Machine-learned estimates follow: all values approximate what the named method would give, and none is a calculation or measurement. Some random noise has been added.

For the binding energy of the Mg_Si substitutional defect and Se substituting for Ge side by side in SiGe (remark: all defects neutral), surrogate HSE06 yields about 2.4 eV.
The surrogate HSE06 prediction for the neutral-state binding energy of Nb substituting for Si directly beside the P-on-Si substitution in 3C-SiC is about 1.0 eV.
We consider Na at an interstitial site added to a complex of one vacancy and three P on adjoining lattice sites in germanium, for which the surrogate HSE06 attachment energy (one extra neutral interstitial joining a neutral cluster, positive if bound) is about 2.5 eV.
We consider germanium containing substitutional Ti and substitutional Mn as nearest neighbours (remark: all defects neutral), for which the surrogate HSE06 defect-defect binding energy is 1.34 eV.
The surrogate HSE06 result for the interstitial binding energy (relative to the existing neutral cluster and a distant neutral interstitial, positive if bound) of a single BiV defect in silicon with the Ru_i defect attached is 2.83 eV.
For the Hf3Ge2/Si(001) heterointerface hosting the Na interstitial (remark: an idealized interface), the surrogate r2SCAN segregation energy (minimum dopant energy over interface sites minus its energy within the semiconductor) is about -0.9 eV.
